Estimated by a model fitted to DFT

crystal, method, remark, work of separation [J/m²]
Fe (110) covered by Co2AlSi2 (11-20), ML-r2SCAN+rVV10, -, 4.12
I4/mmm TaNi2(001) on P63mc CdS(11-20), ML-r2SCAN+rVV10, this method failed a lab check: work of separation, 2.09
TaB2 (0001) covered by ZrGe (010), ML-r2SCAN+rVV10, -, 3.73
tetragonal ZrO2 (100) covered by Ni3Se2 (11-20), ML-r2SCAN+rVV10, this method failed a lab check: work of separation, 1.6
IrSi (011) covered by Cu (100), ML-r2SCAN+rVV10, -, 3.09
ZrIr3 (111) covered by NbSi2 (0001), ML-r2SCAN+rVV10, -, 5.17
Ba2BiSbO6 (10-11) covered by TaN (10-10) (P-62m), ML-r2SCAN+rVV10, this method failed a lab check: work of separation, 3.08
Ni (100) covered by W5Si3 (100), ML-r2SCAN+rVV10, -, 3.39
Fm-3m YB12(111) on Cmce Ba5Sb4(201), ML-r2SCAN+rVV10, this method failed a lab check: work of separation, 1.68
PbF2 (111) covered by Rb2S (111), ML-r2SCAN+rVV10, -, 0.32
NaErS2 (10-14) covered by Nb4O5 (100), ML-r2SCAN+rVV10, this method failed a lab check: work of separation, 1.61
hexagonal CdS (0001)A covered by BaCu2Se2 (101), ML-r2SCAN+rVV10, -, 1.3